Output of a DFT surrogate for real and hypothetical materials.

Within an ML model of the study of adsorption in HSE06 (starting from r2SCAN's structures), the (001) surface of Mg4Ta6Cr6Ge2C9 (C2/m) is found to have an E_ad of O using HSE06 of -0.65 eV.
Within ML-r2SCAN with HSE06's shift, amorphous MgHfZrON (18.6 at.% Mg, 16.9 at.% Hf, 6.8 at.% Zr, 41.6 at.% O and 16.2 at.% N) (remark: a learned potential made the glass; this method failed a lab check) is found to have a predicted optical gap E_opt from Tauc extrapolation of 3.79 eV.
Within ML-r2SCAN, CaLa₂₈Al₁₆Zn₁₀ (R3̄m) is found to have a plasma frequency of 1.63 eV.
Within ML-r2SCAN with HSE06 band edges, a Re dopant on a Mo site in Sr₃Mo₂O₉ (P1̄) (in the growth that favours it most) (remark: further charges may be stable) is found to have a defect formation energy E^f for a mid-gap Fermi level of -0.17 eV.
Within ML-r2SCAN, ordered CdTe₀.₅Se₀.₅ (R3m) is found to have an isotope-pure κ_ph at T = 300 K, averaged over directions (BTE, r2SCAN) of 4.0 W/mK.
an Al₀.₅₆₂₅Ga₀.₄₃₇₅As₀.₆₈₇₅P₀.₃₁₂₅/Ge₀.₀₆₂₅Si₀.₉₃₇₅ heterostructure, pseudomorphic on Si(110) was studied in ML-HSE06 + spin-orbit coupling (remark: this method failed a lab check), where its hole barrier from Al₀.₅₆₂₅Ga₀.₄₃₇₅As₀.₆₈₇₅P₀.₃₁₂₅ into Si₀.₉₃₇₅Ge₀.₀₆₂₅ equals -0.04 eV.
Within ML-r2SCAN, amorphous SiO2/HfO2 with an oxide layer of 75% W and 25% Rb (remark: a learned potential made the glass; this method failed a lab check; the HfO2 is largely crystalline) is found to have a V_t shift of -0.877 V.
Sn(100) on a Ta₂O₅(100) substrate was studied in ML-r2SCAN+rVV10 (remark: this method failed a lab check), where its work of separation equals 0.46 J/m2.
Pt₃Sn(111) on a BeO(101̄0) substrate was studied in ML-r2SCAN+rVV10 with HSE06 band edges, where its n-type SBH equals 5.75 eV.
Within ML-r2SCAN, copper containing dissolved tellurium at 400 kelvin is found to have a free energy change per solute atom on segregation from the bulk to grain boundaries of -0.97 eV.
Interstitial H in CuZn2AlSe4 (I-42m) was studied in an ML model of the study of a defect (r2SCAN, against HSE06's band edges) (remark: further charges may be stable), where its formation energy of the defect with the Fermi level at mid-gap, under growth conditions that favour it equals 2.00 eV.
Within ML-r2SCAN, the (12-38) surface of Sc4ZnAl3 (R-3m) is found to have a workfunction of 3.60 eV.